ML estimates for possibly hypothetical materials.

When the Nb3 O15 Ta2 V1(100) surface (Pm) (from the bulk band edges) is calculated with ML-HSE06 hybrid DFT, the ionization potential (IP) is 8.57 eV.
When the Ge6 N11 Tb3(112) surface (P4bm) (from the bulk band edges) is calculated with ML-HSE06 hybrid DFT (remark: 4f levels left out), the ionization potential (IP) is 5.81 eV.
We ran ML-HSE06 hybrid DFT on the Hf1 O1 Te1(210) surface (P2$_{1}$3) (from the bulk band edges) and found that its ionization potential (IP) is 5.71 eV.
We ran ML-HSE06 hybrid DFT on the Ba2 Hg1 Se3(001) surface (Pnma) (from the bulk band edges) and found that its ionization potential (IP) is 4.97 eV.